{"compound": "monoclinic SrAcMnSnO6", "space_group": "P2/c, monoclinic", "method": "ML-r2SCAN+U", "width of the magnon spectrum [meV]": 12.6}
{"compound": "tetragonal Zr2CoCu", "space_group": "P4/mmm, tetragonal", "method": "ML-r2SCAN meta-GGA", "lowest unscreened intraband plasma energy over electric-field directions [eV]": 3.14}
{"compound": "tetragonal Ba4Al2Te2S5", "space_group": "P4/mbm, tetragonal", "method": "ML-r2SCAN+rVV10", "electron effective mass along c [mₑ]": 0.93}
{"compound": "tetragonal Ag2SrGeS4", "space_group": "I-42m, tetragonal", "method": "ML-r2SCAN meta-GGA", "θD [K]": 237}
{"compound": "GeTaN3", "space_group": "P21/m", "system": "at 300 K", "method": "ML-r2SCAN meta-GGA", "percentage of the inverse lifetime of heat-carrying phonons due to four-phonon collisions": 3.83}
{"compound": "orthorhombic Cu4IrAl3", "space_group": "Pmm2, orthorhombic", "method": "ML-r2SCAN meta-GGA", "wavelength of the reflectance dip [nm]": 477}
{"compound": "tetragonal CuPd5Zn4", "space_group": "P4/mmm, tetragonal", "method": "ML-r2SCAN meta-GGA", "vm [km s⁻¹]": 2.62}
{"compound": "triclinic Mg6Cd2NiO9", "space_group": "P1, triclinic", "method": "ML-r2SCAN+rVV10 and r2SCAN", "electron polaron stabilization energy [meV]": 112}